Machine-learning estimates for real and hypothetical materials

When the NbPt2–AlAs(001) interface is calculated with ML-r2SCAN with HSE06 band edges (remark: this method failed a lab check), the hole barrier is 1.07 eV.
When the ErH2–GaN(000-1) interface is calculated with ML-r2SCAN with HSE06 band edges (remark: this method failed a lab check; 4f levels left out), the hole barrier is 2.66 eV.
We ran ML-r2SCAN with HSE06 band edges on the Pb–H-terminated diamond(100) interface (remark: this method failed a lab check) and found that its hole barrier is 0.39 eV.
When the ZrRuSi–AlN(0001) interface is calculated with ML-r2SCAN with HSE06 band edges (remark: this method failed a lab check), the hole barrier is 3.04 eV.
When the YSb–diamond(110) interface is calculated with ML-r2SCAN with HSE06 band edges (remark: this method failed a lab check), the hole barrier is 1.20 eV.
When Hf5Sn3 on AlGaAs2(110) is calculated with ML-r2SCAN with HSE06 band edges (remark: this method failed a lab check), the hole barrier is 0.96 eV.
When the VPt3–ZnO(000-1) interface is calculated with ML-r2SCAN with HSE06 band edges (remark: this method failed a lab check), the hole barrier is 2.30 eV.
When TiOs on Si(001) is calculated with ML-r2SCAN with HSE06 band edges (remark: this method failed a lab check), the hole barrier is 0.74 eV.
We ran ML-r2SCAN with HSE06 band edges on the AuGa2–GaN(000-1) interface (remark: this method failed a lab check) and found that its hole barrier is 2.01 eV.
When the Cr3Si–SiGe(100) interface is calculated with ML-r2SCAN with HSE06 band edges (remark: this method failed a lab check), the hole barrier is 0.35 eV.
When NbPt2 on diamond(110) is calculated with ML-r2SCAN with HSE06 band edges (remark: this method failed a lab check), the hole barrier is 1.04 eV.
When the RuZn3–ZnO(10-10) interface is calculated with ML-r2SCAN with HSE06 band edges (remark: this method failed a lab check), the hole barrier is 2.54 eV.
When LuB2 on Cd2SeTe(001) is calculated with ML-r2SCAN with HSE06 band edges (remark: this method failed a lab check), the hole barrier is 1.16 eV.
When the LaGe–β-Ga2O3(-201) interface is calculated with ML-r2SCAN with HSE06 band edges (remark: this method failed a lab check), the hole barrier is 4.53 eV.
We ran ML-r2SCAN with HSE06 band edges on MoAl5 on Ge(110) (remark: this method failed a lab check) and found that its hole barrier is 0.10 eV.
We ran ML-r2SCAN with HSE06 band edges on Ca2In on 3C-SiC(001) (remark: this method failed a lab check) and found that its hole barrier is 1.71 eV.